PbCuPuS3 (Fdd2), neutral S-site vacancy (V(S)), in the sulfur-rich limit / ML-r²SCAN / energy of formation: 3.0 eV
Ba3In2Si3O12 (Ia-3d), neutral Ba-site vacancy (V(Ba)), in the barium-rich limit / ML-r²SCAN / energy of formation: 9.9 eV
SrSeO4 (Pbcn), neutral O-site vacancy (V(O)), in the oxygen-rich limit / ML-PBE0 / energy of formation: 1.2 eV
MnSb4Se7 (C2/m), neutral Se-site vacancy (V(Se)), in the selenium-rich limit / ML-r2SCAN+rVV10 / energy of formation: 1.6 eV
La2YAl2SiSe9 (P65), neutral Se vacancy, Se-rich / ML-r2SCAN+rVV10 / energy of formation: 2.6 eV
V2Mo10N13 (Pmm2), neutral N-site vacancy (v(N)), in the nitrogen-rich limit / ML-r²SCAN / energy of formation: 1.2 eV
YPd3Ga2 (P6/mmm), neutral Ga-site vacancy (V(Ga)), in the gallium-rich limit / ML-r²SCAN / energy of formation: 1.6 eV
YSAs (I41md), neutral Y vacancy, Y-rich / ML-r²SCAN / energy of formation: 6.5 eV
K2WO4 (Fd-3m), neutral O-site vacancy (V(O)), in the oxygen-rich limit / ML-HSE06 / energy of formation: 5.2 eV
ordered Hg0.8Cd0.2Te (P3m1), neutral Hg-site vacancy (V(Hg)), in the mercury-rich limit / ML-r2SCAN+rVV10 / energy of formation: 1.1 eV
CuZn2 (P4/mmm), neutral Zn-site vacancy (V(Zn)), in the zinc-rich limit / ML-r²SCAN / energy of formation: 0.6 eV
Ta2S2O11 (P-1), neutral O vacancy, O-rich / ML-r²SCAN / energy of formation: 2.3 eV
LaC2Sb2 (I4/mmm), neutral La-site vacancy (V(La)), in the lanthanum-rich limit / ML-r²SCAN / energy of formation: 4.1 eV
Sr2Cu3O5 (Cmmm), neutral O vacancy, O-rich / ML-r²SCAN / energy of formation: 2.3 eV
Y4GeCBi (Cmcm), neutral Ge-site vacancy (V(Ge)), in the germanium-rich limit / ML-r²SCAN / energy of formation: 3.2 eV
Ba2RbO2Cl (R-3m), neutral Cl-site vacancy (V(Cl)), in the chlorine-rich limit / ML-r²SCAN / energy of formation: 5.2 eV